Q: What does ML-r2SCAN+D3 give for a-GeSiSbTeSe (atomic ratio Ge:Si:Sb:Te:Se = 12:9:19:5:55) (remark: a learned potential made the glass)?
A: The ΔE_form is -0.22 eV/atom.

Q: What does ML-r2SCAN+rVV10 give for RbKB2Br8 in #148?
A: The effective mass of holes is 7.1 mₑ.

Q: What does ML-r2SCAN and r2SCAN+rVV10 give for BaB2S6 in Cmce?
A: The optical dielectric constant is 4.85.

Task: estimate the ML-r2SCAN result for the (111) Sc6RhIr5 surface in #65.
Answer: surface energy per unit area 2.16 J/m2

Task: estimate the ML-HSE06 result for Cs3K7Mn2P4Pd3S20 in #146.
Answer: estimated band gap Eg 2.37 eV

Task: estimate the ML model of the study of adsorption in HSE06 (starting from r2SCAN's structures) result for the (10-11) Tc2Ni2Ga surface in #166.
Answer: energy of oxygen adsorption with the Heyd–Scuseria–Ernzerhof (HSE06) functional -0.51 eV

Task: estimate the ML-r2SCAN+rVV10 with HSE06 band edges result for Pm-3m Ti3AlC(100) on Fd-3m Si(111) (remark: this method failed a lab check).
Answer: electron Schottky barrier 0.38 eV

Q: What does ML-r2SCAN give for Ge dissolved in Pd at 400 K?
A: The free energy change per solute atom on segregation from the bulk to grain boundaries is -0.63 eV.

Task: estimate the ML-r2SCAN with HSE06 band edges result for Cd on Al's site in Al2O3 in Pna21 (in the growth that favours it most) (remark: further charges may be stable).
Answer: ΔHf (EF = E_VBM + Eg/2) 1.36 eV

Q: What does ML-r2SCAN give for CaSb4O11 in #182?
A: The heat of formation is -1.77 eV/atom.

Q: What does ML-r2SCAN give for the (100) surface of YAP (YAlO3) (from the bulk band edges)?
A: The IP is 7.08 eV.

Q: What does ML-r2SCAN+rVV10 give for Cmc21 BaMgF4(010) covered by F-43m InSb(110) (remark: this method failed a lab check)?
A: The separation work is 0.27 J/m2.

Q: What does ML-r2SCAN give for a-Al3B2 (remark: a learned potential made the glass)?
A: The density ρ is 3.34 g/cm3.

Q: What does ML-r2SCAN give for La8GaCu2 in #12?
A: The estimated band gap Eg is 0.00 eV.

Task: estimate the ML-r2SCAN result for amorphous SiO2/HfO2 with an oxide layer of 75% U and 25% Ho (remark: a learned potential made the glass; this method failed a lab check; the HfO2 is largely crystalline).
Answer: threshold voltage shift -0.172 V

Q: What does ML-r2SCAN give for the (100) YGaN2 surface in #33?
A: The IP is 3.58 eV.

Q: What does ML-r2SCAN give for the (0001) Fe4RhAl2 surface in #166?
A: The work function Φ is 4.22 eV.

Q: What does ML-r2SCAN give for Ca4IrIn in #15?
A: The heat of formation is -0.42 eV/atom.

Q: What does ML-r2SCAN+rVV10 give for Zn3(CN2)2(OH)F in #44?
A: The effective mass of holes is 2.47 mₑ.

Q: What does ML-r2SCAN give for laurionite-type Pb(OH)Br (remark: without LO-TO splitting)?
A: The highest optical phonon frequency at Γ is 3775 cm^-1.

Task: estimate the ML-r2SCAN+rVV10 with HSE06 band edges result for P-6m2 MoP(10-11) on top of R-3m MgCN2(01-12) (remark: this method failed a lab check).
Answer: electron Schottky barrier 2.23 eV

Task: estimate the ML-r2SCAN with HSE06 band edges result for C on As's site in BaZn2(AsO4)2 in P21/c (remark: further charges may be stable).
Answer: acceptor level (0/−) above Ev 2.31 eV

Task: estimate the ML-r2SCAN result for the (111) Ra2Ti3O8 surface in #12.
Answer: surface energy per unit area 0.53 J/m2

Q: What does ML-r2SCAN give for Lu2Hf5N8 in #216?
A: The rigidity modulus is 144 GPa.